Learned estimates of DFT results for materials that may not exist

At the ML-PBEsol level, the (10-11) surface of BaSn2 in R-3m shows a surface energy of 0.60 J/m². At the ML-r²SCAN level, Cu2C3S3 in #2 shows an energy of formation of -0.01 eV per atom. According to ML-r2SCAN with HSE06 band edges, substitutional N on the O site in ordered Sr0.5Ca0.5O in #141 (remark: further charges may be stable) has a transition level above valence band (+1/0) of 1.16 eV. According to ML-r2SCAN+rVV10 with HSE06 band edges, Mg3P2(110) deposited on BP(100) has a valence offset (film less substrate) of -1.11 eV.